{"formula": "C8Ag10N6O5", "sg": "P21, monoclinic", "xc": "ML-r2SCAN", "r²SCAN energy gap without spin-orbit interaction [eV]": 1.51}
{"formula": "KSeO3F", "sg": "C2/c, monoclinic", "xc": "ML-r2SCAN", "r²SCAN energy gap without spin-orbit interaction [eV]": 4.34}
{"formula": "CdTi2O5", "sg": "Cmcm", "xc": "ML-r2SCAN", "r²SCAN energy gap without spin-orbit interaction [eV]": 3.31}
{"formula": "C16H11GeP4O3", "sg": "P-1, triclinic", "xc": "ML-r2SCAN", "r²SCAN energy gap without spin-orbit interaction [eV]": 2.59}
{"formula": "SrB2Se4", "sg": "I4/m, tetragonal", "xc": "ML-r2SCAN", "r²SCAN energy gap without spin-orbit interaction [eV]": 2.48}
{"formula": "sodium tetrachloroiodate", "sg": "C2/c, monoclinic", "xc": "ML-r2SCAN", "r²SCAN energy gap without spin-orbit interaction [eV]": 2.53}
{"formula": "VYCeO6", "sg": "P-31c, trigonal", "xc": "ML-r2SCAN", "r²SCAN energy gap without spin-orbit interaction [eV]": 1.87}
{"formula": "Sr3P2", "sg": "R-3c", "xc": "ML-r2SCAN", "r²SCAN energy gap without spin-orbit interaction [eV]": 1.38}
{"formula": "Sr3BaO4", "sg": "R-3, rhombohedral", "xc": "ML-r2SCAN", "r²SCAN energy gap without spin-orbit interaction [eV]": 3.31}
{"formula": "strontium tantalum oxynitride", "sg": "C2, monoclinic", "xc": "ML-r2SCAN", "r²SCAN energy gap without spin-orbit interaction [eV]": 1.52}
{"formula": "Al2BaGe2O8", "sg": "C2/c, monoclinic", "xc": "ML-r2SCAN", "r²SCAN energy gap without spin-orbit interaction [eV]": 4.82}
{"formula": "YCaKCl6", "sg": "P-31c, trigonal", "xc": "ML-r2SCAN", "r²SCAN energy gap without spin-orbit interaction [eV]": 5.83}
{"formula": "Ti4H6CdO6", "sg": "P-1, triclinic", "xc": "ML-r2SCAN", "r²SCAN energy gap without spin-orbit interaction [eV]": 1.55}
{"formula": "CsKRbTlI4", "sg": "R-3m", "xc": "ML-r2SCAN", "r²SCAN energy gap without spin-orbit interaction [eV]": 3.97}
{"formula": "ZnSr2Si2S7", "sg": "P-421m, tetragonal", "xc": "ML-r2SCAN", "r²SCAN energy gap without spin-orbit interaction [eV]": 3.33}
{"formula": "BiIn4K2As5O21", "sg": "C2/m, monoclinic", "xc": "ML-r2SCAN", "r²SCAN energy gap without spin-orbit interaction [eV]": 3.23}
{"formula": "YZn2SbO6", "sg": "R3, rhombohedral", "xc": "ML-r2SCAN", "r²SCAN energy gap without spin-orbit interaction [eV]": 3.13}
{"formula": "Mo2MgO5", "sg": "Cmcm, orthorhombic", "xc": "ML-r2SCAN", "r²SCAN energy gap without spin-orbit interaction [eV]": 0.88}
{"formula": "ZrPb2O5", "sg": "I4/mmm, tetragonal", "xc": "ML-r2SCAN", "r²SCAN energy gap without spin-orbit interaction [eV]": 0.70}
{"formula": "C13H8Br2AtNO", "sg": "P-1", "xc": "ML-r2SCAN", "r²SCAN energy gap without spin-orbit interaction [eV]": 2.17}
{"formula": "C16H20Zr2O8", "sg": "P-1", "xc": "ML-r2SCAN", "r²SCAN energy gap without spin-orbit interaction [eV]": 3.50}
{"formula": "Bi5Co5Mo4", "sg": "I-4, tetragonal", "xc": "ML-r2SCAN", "r²SCAN energy gap without spin-orbit interaction [eV]": 0.75}
{"formula": "Tl2NaBSe3", "sg": "Fdd2, orthorhombic", "xc": "ML-r2SCAN", "r²SCAN energy gap without spin-orbit interaction [eV]": 1.49}
{"formula": "C3H4RbN3O4", "sg": "C2/m, monoclinic", "xc": "ML-r2SCAN", "r²SCAN energy gap without spin-orbit interaction [eV]": 5.08}